Approximate values from a learned model for known or invented materials

1. Ba4Pd12Pt5Au2 (C2221): ML-r2SCAN meta-GGA shear modulus G 41.0 GPa
2. Y3AlS6 (Cmc21), neutral vacant yttrium site (VY), Y-rich: ML-r2SCAN+rVV10 formation enthalpy 8.98 eV
3. Cu11O12 (C2/m): ML-r2SCAN+U Drude plasma energy ħΩ_p 1.00 eV
4. LiPd2BP2O8(OH)2 (C2/c): ML-r2SCAN meta-GGA bulk modulus K 76 GPa
5. La2O2Se (P-3m1): ML-r2SCAN+rVV10 average electron effective mass 0.81 mₑ
6. Ti4P3 on SiGe(001): ML-r2SCAN with HSE06 band edges (remark: this method failed a lab check) electron injection barrier 0.59 eV
7. Sc3CN (Fddd): ML-r2SCAN meta-GGA estimated E_gap 0.00 eV
8. Pt3Sn(111) on top of Ta2O5(111): ML-r2SCAN+rVV10 (remark: this method failed a lab check) ideal work of separation 0.87 J/m²
9. Sr4Y3F17 (P1): ML-r2SCAN meta-GGA average electron effective mass 0.92 mₑ
10. Sr4W6O19 (I23), (100) surface: ML-r2SCAN meta-GGA DFT-r2SCAN adsorption energy of atomic chlorine -2.30 eV
11. SnBr2F2 (I4/mmm): ML-r2SCAN meta-GGA (remark: without LO-TO splitting) highest-frequency Γ mode without LO–TO splitting 493 1/cm
12. β-AlGaO3/β-(In0.125Ga0.875)2O3 interface, (−201) orientation, at the in-plane lattice constant of β-In0.25Ga1.75O3: an ML model of a dielectric-dependent hybrid + spin-orbit coupling (remark: this method failed a lab check) barrier height for holes going from β-AlGaO3 to β-In0.25Ga1.75O3 -0.21 eV
13. Sn2VO6 (Pmn21), tin diffusing interstitially, ion charge: 1, path: the easiest: ML-r2SCAN on a learned potential's paths diffusion energy barrier 0.96 eV
14. InGaAs (In fraction 0.5)/Al0.625Ga0.375As0.9375P0.0625 interface, (001) orientation, at the in-plane lattice constant of GaAs: ML-HSE06 + spin-orbit coupling (remark: this method failed a lab check) barrier height for electrons going from In0.5Ga0.5As to Al0.625Ga0.375As0.9375P0.0625 0.64 eV
15. Zr5Rh2Al4 (I422): ML-r2SCAN meta-GGA Drude plasma energy ħΩ_p 2.44 eV
16. LiMgGa4 (P-3m1), (0001) surface: ML-DFT (PBEsol) surface energy 0.55 J/m²
17. IrSi3 gate electrode on a-HfO2, with 7 O/nm² at the interface: ML-r2SCAN meta-GGA (remark: a learned potential made the glass; this method failed a lab check) eWF 3.93 eV
18. Mg2IrTcO6(010) slab (Pc): ML-r2SCAN meta-GGA work function φ 5.07 eV
19. single-layer SnO supported on Al(100): ML-r2SCAN+rVV10 with HSE06 band edges (remark: this method failed a lab check) electron injection barrier 1.65 eV
20. Mg2Cu2SnGe (P-4m2), (112) surface: ML-r2SCAN+rVV10 work function φ 4.25 eV
21. Sr2CoWO6 (P21/c), O migration by the vacancy mechanism, charge: -2, path: the easiest: ML-HSE06 on a learned potential's paths diffusion energy barrier 1.03 eV
22. V6Ni16Ge7 (Fm-3m): ML-r2SCAN meta-GGA (remark: without LO-TO splitting) highest-frequency Γ mode without LO–TO splitting 343 1/cm
23. SrO3 (Aea2), (010) surface: ML-r2SCAN+rVV10 valence band maximum below the vacuum level 4.76 eV
24. YGa gate electrode on a-SiO2: ML-r2SCAN meta-GGA (remark: a learned potential made the glass; this method failed a lab check) eWF 3.30 eV
25. K4ThReBr2Cl12 (Cm): ML-r2SCAN+rVV10 E_form -1.84 eV atom⁻¹
26. BaSrBiSbO6 (F-43m), temperature: 300: ML-r2SCAN meta-GGA Tr(κ_L)/3 of the isotopically pure material at 300 K (BTE, r2SCAN functional) 1.52 W/(m K)
27. CsRbNpO4(100) slab (I4mm), from the bulk band edges: ML-HSE06 hybrid DFT valence band maximum below the vacuum level 4.47 eV
28. Sr6Ca2Fe5Rh2O22 (P4/mmm): ML-r2SCAN+U bulk modulus K 157 GPa
29. KSb (P21/c), manganese incorporated on the antimony sublattice (MnSb): ML-r2SCAN+rVV10 with HSE06 band edges (remark: further charges may be stable) (+1/0) defect level above the top of the valence band 0.22 eV
30. Ca12MgIr5 (Immm): ML-r2SCAN meta-GGA Drude plasma energy ħΩ_p 2.13 eV
31. P63/mmc Mg(10-10)/C2/c SrSiO3(10-1): ML-r2SCAN+rVV10 (remark: this method failed a lab check) ideal work of separation 0.64 J/m²
32. Pb3(BO3)2 (P-1), neutral B vacancy, B-rich: ML-r2SCAN meta-GGA formation enthalpy 7.97 eV